Predictions of a model fitted to DFT for known or invented materials (not calculations)

Q: What does ML-r²SCAN give for NbInSr2O6 in Fm-3m?
A: The electron density-of-states effective mass is 8 m_0.

Task: estimate the ML-r²SCAN result for Lu2O2Te in Amm2.
Answer: electron density-of-states effective mass 3 m_0

Q: What does ML-r2SCAN+rVV10 give for ordered Rb0.5K1.5CrBr3 in C2/m?
A: The electron density-of-states effective mass is 6 m_0.

Q: What does ML-r²SCAN give for NpBaF6 in Fm-3m?
A: The electron density-of-states effective mass is 23 m_0.

Q: What does ML-r²SCAN give for KInF4 in P31?
A: The electron density-of-states effective mass is 0.6 m_0.

Q: What does ML-r²SCAN give for Ag4TiSeO3 in I-42m?
A: The electron density-of-states effective mass is 0.4 m_0.

Task: estimate the ML-r2SCAN+U+rVV10 result for Mn2CaTl3Br9 in P-3m1.
Answer: electron density-of-states effective mass 0.7 m_0

Task: estimate the ML-r²SCAN result for KRbThAsPO8 in Cm.
Answer: electron density-of-states effective mass 0.8 m_0

Task: estimate the ML-r2SCAN+rVV10 result for C14H18F6N2O2 in P-1.
Answer: electron density-of-states effective mass 7 m_0

Q: What does ML-r²SCAN give for CeAcRb2O6 in Fm-3m?
A: The electron density-of-states effective mass is 38 m_0.

Task: estimate the ML-r2SCAN+rVV10 result for SrAg2S2 in P3.
Answer: electron density-of-states effective mass 0.23 m_0

Q: What does ML-r2SCAN+rVV10 give for BiCa2H in P4/nmm?
A: The electron density-of-states effective mass is 0.9 m_0.

Q: What does ML-r²SCAN give for Ra3Ca4Cd2P2Os3O26 in P21/c?
A: The electron density-of-states effective mass is 9 m_0.

Task: estimate the ML-r²SCAN result for CsCaTeF in P4/nmm.
Answer: electron density-of-states effective mass 0.8 m_0

Task: estimate the ML-r²SCAN result for Li2SeO6Ge in P-4.
Answer: electron density-of-states effective mass 0.7 m_0

Q: What does ML-r²SCAN give for PbHI3O9 in P21/c?
A: The electron density-of-states effective mass is 2.2 m_0.